Surrogate-model predictions

Q: What does ML-predicted HSE06 give for a complex of Fe on the W site and a Lu_W substitution in bulk 2H-WS2?
A: The binding energy of the pair in charge state -1 is 0.09 eV.

Task: estimate the ML-HSE06 result for the P_Ge-S_O pair in quartz-type GeO2.
Answer: binding energy of the pair in charge state +1 -0.08 eV

Task: estimate the estimated HSE06 result for As on Si's site next to interstitial Na in diamond cubic Si (Fd-3m) (remark: shallow levels aren't counted).
Answer: location of ε(+2/0) above the valence band edge 0.87 eV

Q: What does estimated HSE06 give for the S_O-Be_i complex in α-quartz SiO2?
A: The binding energy (positive if they attract) (Fermi level at the valence band's top) is -1.49 eV.

Q: What does ML-predicted HSE06 give for a complex of substitutional oxygen on the carbon sublattice and a copper atom at an interstitial site in 4H-SiC (remark: shallow levels aren't counted)?
A: The thermodynamic charge transition level (+3/+1) from the valence band is 0.9 eV.

Q: What does ML-estimated HSE06 give for the Al_Mo-Ga_S complex in 2H-MoS2 (P63/mmc) (remark: shallow levels aren't counted)?
A: The -1/-2 ionization level above the VBM is 0.59 eV.

Task: estimate the ML-estimated HSE06 result for a single Si atom replacing O next to Li at an interstitial site in HfO2 (Pca21).
Answer: energy released by the reaction Si_O(+4) + Li_i(+1) → Si_O–Li_i(+5) -0.13 eV

Task: estimate the ML-predicted HSE06 result for the As_O-Si_O pair in sapphire (Al2O3) (remark: shallow levels aren't counted).
Answer: -2/-3 charge-state transition energy above the VBM 5.74 eV

Task: estimate the ML-r2SCAN result for vacancy-assisted Ga on O sites (with V_O) in the +1 charge state in La2O3 (P-3m1) (hexagonal).
Answer: activation energy for migration 1.61 eV

Q: What does estimated HSE06 give for Ge on C's site next to Mn on C's site in diamond (remark: shallow levels aren't counted)?
A: The energy of the +2/+1 transition below the conduction band bottom is 4.47 eV.

Q: What does estimated HSE06 give for a single H interstitial next to Zn substituting for La in rhombohedral LaAlO3 (remark: shallow levels aren't counted)?
A: The +2/+1 ionization level above the VBM is 0.23 eV.

Task: estimate the ML-estimated HSE06 result for Cd on Ga's site next to Lu on Ga's site in wurtzite GaN (P63mc) (remark: shallow levels aren't counted).
Answer: thermodynamic 0/-1 level above the valence band 0.5 eV

Task: estimate the ML-predicted HSE06 result for the C_O-V_Ga complex in monoclinic Ga2O3.
Answer: binding energy (attraction positive) for C_O(+4) + v_Ga(0) → C_O–v_Ga(+4) 7.1 eV

Q: What does ML-HSE06 give for the first-neighbour pair formed by a single N atom replacing O and Ba on the Zr sublattice in monoclinic ZrO2 (P21/c)?
A: The reaction energy gain for Ba_Zr(-2) + N_O(+2) → Ba_Zr–N_O(0) is 1.82 eV.

Task: estimate the surrogate HSE06 result for Zn-site Si with an adjacent Zn vacancy, q = -2 in ZnO (wurtzite).
Answer: hopping barrier for long-range diffusion 2 eV

Q: What does ML-estimated HSE06 give for the Cd-on-Ga substitution paired with an interstitial C atom at nearest-neighbour distance in cubic GaAs (remark: shallow levels aren't counted)?
A: The thermodynamic +1/0 level above the valence band is 0.4 eV.